Machine-learning estimates, not calculations

Within ML-r2SCAN+rVV10, cubic LaPd3(100)/rhombohedral LiPb(11-20) is found to have an interface separation energy of 2.32 J m-2.